Machine-learning estimates, not calculations

Within surrogate r2SCAN+rVV10, tetragonal Dy<sub>2</sub>O<sub>2</sub>Te(103) covered by tetragonal LaCuOSe(100) is found to have a separation work of 1 J/m^2.
Bi(0001) bonded to ZnO(11−20) was studied in surrogate r2SCAN+rVV10 (remark: this method failed a lab check: a work of adhesion's change between two substrates), where its ideal work of separation (W<sub>sep</sub>) equals 0.5 J/m^2.